ML-DFT-r2SCAN predicts that As6 H14 Mg5 [I213] has an ε_∞ (r2SCAN) of 4.1.
ML-DFT-r2SCAN predicts that Ag3Fe on amorphous HfSiO4 (remark: a learned potential made the glass; this method failed a lab check) has an effective work function of 4.2 eV.
ML-DFT-r2SCAN gives the a-HfSiO4–crystalline W3Sc interface (remark: a learned potential made the glass; this method failed a lab check) an effective work function of 4.0 eV.
ML-DFT-HSE06 predicts that the point defect P_Ga in Al7 Ga1 P8 [F-43m] (remark: further charges may be stable) has a (0/1+) level relative to the valence band maximum of 1.5 eV.
ML-r2SCAN+rVV10 with HSE06 band edges gives the point defect As_Te in Nb2 Si1 Te4 [P21/c] (remark: further charges may be stable) an acceptor ionization energy (1−/0) of 0.1 eV.
ML-rev-vdW-DF2 gives Ge11 N5 Ti3 Zr15 [C2/m] an enthalpy of formation of -1.2 eV atom⁻¹.
ML-r2SCAN+rVV10 predicts that non-crystalline Ge50Sb6Te14Se30 (remark: a learned potential made the glass) has a Young's modulus of 34 GPa.
ML-DFT-r2SCAN predicts that Ba5 C16 Pt2 Ta14 Y1 [Pmmn] has an enthalpy of formation of -0.6 eV atom⁻¹.